Surrogate-model predictions

F-43m YNiBi(110) on I4mm BaSrTi2O6(100) [perovskite (110)]; surrogate r²SCAN+rVV10; work of separation (WoS): 1.4 J/m2
orthorhombic Cr3C2(100) on tetragonal AgLaOS(001); surrogate r²SCAN+rVV10 (remark: this method failed a lab check: work of separation); work of separation (WoS): 2.3 J/m2
β′-TaRu(110) on cubic ZnGa2O4(100); surrogate r²SCAN+rVV10 (remark: this method failed a lab check: work of separation); work of separation (WoS): 3.3 J/m2
La-terminated X1 oxyorthosilicate-type La2SiO5(010) with a Pd(001) overlayer; surrogate r²SCAN+rVV10 (remark: this method failed a lab check: a work of adhesion's change between two substrates); interfacial cleavage energy: 1.1 J/m2
hexagonal Pt2B(0001) on tetragonal BiOF(001); surrogate r²SCAN+rVV10 (remark: this method failed a lab check: work of separation); work of separation (WoS): 0.8 J/m2
Pm-3m LiTl(110) on Pbcn W2C(111); surrogate r²SCAN+rVV10; work of separation (WoS): 2.4 J/m2
hexagonal TiB2(0001) on rutile CoF2(100); surrogate r²SCAN+rVV10 (remark: this method failed a lab check: work of separation); work of separation (WoS): 3.5 J/m2
Pnnm FeAs2(010) on P63mc GaN(11-20); surrogate r²SCAN+rVV10; work of separation (WoS): 1.3 J/m2
Fm-3m HfC(100) on I4/mmm CaO2(001); surrogate r²SCAN+rVV10 (remark: this method failed a lab check: work of separation); work of separation (WoS): 1.7 J/m2
orthorhombic HfTe5(021) on cubic antiperovskite Ca3PN(110); surrogate r²SCAN+rVV10 (remark: this method failed a lab check: work of separation); work of separation (WoS): 0.8 J/m2
tetragonal TaO2(110) on tetragonal BaMoO4(101); surrogate r²SCAN+rVV10 (remark: this method failed a lab check: work of separation); work of separation (WoS): 1.1 J/m2
rhombohedral HgIn(10-14) on orthorhombic SrCO3(001); surrogate r²SCAN+rVV10 (remark: this method failed a lab check: work of separation); work of separation (WoS): 0.5 J/m2
tetragonal CuMnAs(001) on fluorite-type NiSi2(111); surrogate r²SCAN+rVV10; work of separation (WoS): 2.9 J/m2
monoclinic Ni3Sn4(100) on orthorhombic LaRh(010); surrogate r²SCAN+rVV10; work of separation (WoS): 2.2 J/m2
matlockite-type BiOCl(001) with a Rh(111) overlayer; surrogate r²SCAN+rVV10 (remark: this method failed a lab check: a work of adhesion's change between two substrates); interfacial cleavage energy: 0.6 J/m2
hexagonal LaCu2(10-11) on hexagonal LaSeF(10-12); surrogate r²SCAN+rVV10 (remark: this method failed a lab check: work of separation); work of separation (WoS): 1.5 J/m2
I4/m Zr5Te4(100) on Fd-3m LaRu2(110); surrogate r²SCAN+rVV10; work of separation (WoS): 1.8 J/m2
B27-TiB(101) on bcc Na(110); surrogate r²SCAN+rVV10; work of separation (WoS): 1.4 J/m2
cubic TbHg(100) on tetragonal TiAl3(101); surrogate r²SCAN+rVV10; work of separation (WoS): 2.8 J/m2
R-3m CuGaO2(01-12) on Imma Zn2SnO4(001) [spinel (100)]; surrogate r²SCAN+rVV10; work of separation (WoS): 1.8 J/m2
NaCl-type ThGe(100) on tetragonal V8N(110); surrogate r²SCAN+rVV10; work of separation (WoS): 3.3 J/m2
fcc Co(110) on hexagonal Nb3S4(10-10); surrogate r²SCAN+rVV10; work of separation (WoS): 2.1 J/m2
orthorhombic CaAg(001) on hexagonal GaN(10-10); surrogate r²SCAN+rVV10 (remark: this method failed a lab check: work of separation); work of separation (WoS): 2 J/m2
hexagonal LaGa2(10-11) on cubic ScAl3(110); surrogate r²SCAN+rVV10; work of separation (WoS): 2.1 J/m2
cubic TiN(100) on tetragonal AcOCl(001); surrogate r²SCAN+rVV10 (remark: this method failed a lab check: work of separation); work of separation (WoS): 0.5 J/m2
wurtzite-type GaN(11−20) with an Ir(001) overlayer; surrogate r²SCAN+rVV10 (remark: this method failed its lab check); interfacial cleavage energy: 2.8 J/m2
P63/mmc PtSn(10-10) on I4/mcm Pt3Ge(211); surrogate r²SCAN+rVV10; work of separation (WoS): 2.4 J/m2
hexagonal NbAu2(10-10) on marcasite-type NiSb2(101); surrogate r²SCAN+rVV10; work of separation (WoS): 2.9 J/m2
R-3m PdCoO2(01-12) on Fm-3m Ni(100); surrogate r²SCAN+rVV10; work of separation (WoS): 3 J/m2
orthorhombic LaAsTe(101) on hexagonal LaSeF(10-10); surrogate r²SCAN+rVV10; work of separation (WoS): 0.6 J/m2
Heusler Co2FeSi(111) on trigonal La2O2Se(0001); surrogate r²SCAN+rVV10 (remark: this method failed a lab check: work of separation); work of separation (WoS): 2.4 J/m2
Pm-3m MgAg(110) on Cmc21 Si2N2O(100); surrogate r²SCAN+rVV10 (remark: this method failed a lab check: work of separation); work of separation (WoS): 2.7 J/m2